Surrogate-model predictions

surrogate r2SCAN gives interstitially diffusing Se in charge state +1 in AlN (P63mc) (wurtzite) a migration barrier of 1.52 eV.
surrogate r2SCAN predicts that Sr migration by the vacancy mechanism in Al2O3 (R-3c) (corundum, on Al's site, paired with a vacancy of Al, charge -4) has a diffusion barrier of 2.69 eV.
ML-r2SCAN predicts that mobile interstitial Mo with charge +6 in anatase TiO2 has a kinetic barrier to long-range diffusion of 2.3 eV.
surrogate DFT-r2SCAN predicts that interstitial vanadium diffusion in 4H-silicon carbide (No. 186) (2+ charge state) has a migration barrier of 2.87 eV.